Machine-learning estimates, not calculations

Crystal; Space group; System; Theory; Remark; Result
monoclinic HfO2; -; substitutional rhenium on the hafnium sublattice next to an extra, interstitial lithium atom; ML-HSE06; -; binding energy of the complex formed via Re_Hf(-2) + Li_i(0) → Re_Hf–Li_i(-2) 1.16 eV
GeO2; P42/mnm; mobile interstitial Pd in charge state +3, rutile; ML-predicted r2SCAN; -; migration barrier 1.23 eV
Al2O3; -; interstitial Co atom with charge +3, θ-phase; ML-estimated r2SCAN; -; kinetic barrier to long-range diffusion 1.37 eV
HfSiO4; I41/amd; nearest-neighbor pair of substitutional Cl on the O sublattice and Cd substituting for Si; surrogate HSE06; shallow levels aren't counted; position of the 0/-1 level above the VBM 1.6 eV
wurtzite AlN; -; Ta interstitial with charge +1; estimated r2SCAN; -; energy barrier for diffusion (excluding formation) 2.07 eV
monoclinic ZrO2; -; O vacancy beside a P_O substitution; ML-estimated HSE06; -; fixed-charge binding energy for P_O(+5) + v_O(+2) → P_O–v_O(+7) -0.79 eV
2H-WS2; P63/mmc; B_W-Mo_W complex; ML-predicted HSE06; shallow levels aren't counted; depth of the 0/-1 level below the CBM 1.3 eV
2H-WSe2; -; Fe on W's site next to a vacancy of Se; surrogate HSE06; -; binding energy in the neutral charge state 0.31 eV
4H-SiC; -; nearest-neighbour configuration of P on the C sublattice and S on the Si sublattice; ML-estimated HSE06; shallow levels aren't counted; ε(+3/+2) − E_V 0.99 eV
Nb; Im-3m; Ru_Nb bound to a nearest-neighbour Nb vacancy, bcc; ML-r2SCAN; -; migration barrier 1.57 eV
c-BAs; -; As_B-Ge_B complex; ML-predicted HSE06; -; charge-neutral pair binding energy 0.04 eV
β-Ga2O3; C2/m; tantalum in place of one gallium atom paired with a Ga_i interstitial; ML-HSE06; -; binding energy of the complex formed via Ta_Ga(+1) + Ga_i(+2) → Ta_Ga–Ga_i(+3) 0.37 eV
ZnTe; F-43m; C_Te-Fe_Zn complex; surrogate HSE06; shallow levels aren't counted; distance of the 0/-1 level below the conduction band 2.05 eV
wurtzite GaN; P63mc; interstitial Li next to interstitial vanadium (V, which isn't a vacancy); ML-predicted HSE06; shallow levels aren't counted; (1+/2+) defect level above the top of the valence band 2.41 eV
diamond cubic Si; Fd-3m; substitutional P on the Si site in the first coordination shell of interstitial Ni; estimated HSE06; -; binding energy (positive if they attract) (P_Si(+1) + Ni_i(0) → P_Si–Ni_i(+1)) -0.08 eV
C; Fd-3m; nearest-neighbour pair of the S-on-C substitution and a single Cr interstitial; ML-predicted HSE06; -; fixed-charge binding energy for S_C(+2) + Cr_i(+1) → S_C–Cr_i(+3) -1.59 eV
bixbyite Y2O3; -; Pd on interstitial sites carrying total charge +3; ML-HSE06; -; kinetic barrier to long-range diffusion 1.64 eV
α-quartz SiO2; -; Nb substituting for Si paired with a Li_i interstitial; estimated HSE06; -; binding energy for Nb_Si(-1) + Li_i(+1) → Nb_Si–Li_i(0) 1.79 eV
A-La2O3; -; nearest-neighbor pair of a Lu atom occupying a La site and Li replacing a La atom; estimated HSE06; -; binding energy of the +1 complex 0.42 eV
bulk 2H-MoS2; -; Na on Mo's site next to interstitial N; surrogate HSE06; -; charge-neutral pair binding energy 2.18 eV
BN; F-43m; B substituting for N paired with substitutional F on the N sublattice; ML-estimated HSE06; -; binding energy of the 0 complex 3 eV
GaAs; -; mobile interstitial Cu, q = +2, zinc-blende; estimated HSE06; -; rate-limiting migration barrier 0.39 eV
ordered Si0.5Ge0.5; #216; interstitial vanadium diffusion, ordered zinc-blende, q=0; estimated DFT-r2SCAN; -; migration barrier 1.44 eV
rutile SnO2; -; Cd_i [+2]; ML-predicted r2SCAN; -; migration barrier 0.17 eV
germanium; -; Sb on the Ge site paired with a Ge vacancy with charge -2; ML-estimated r2SCAN; -; long-range migration barrier 0.92 eV
bixbyite Sc2O3; -; K_Sc-P_Sc complex; surrogate HSE06; -; defect-pair binding energy for K_Sc(-2) + P_Sc(+2) → K_Sc–P_Sc(0) 1.75 eV
ZnO; -; Nb_Zn–V_Zn complex in charge state -2, wurtzite; surrogate r2SCAN; -; migration barrier 1.3 eV
InP; F-43m; Be atom at an interstitial site with charge 0, zinc-blende; ML-estimated r2SCAN; -; rate-limiting migration barrier 1 eV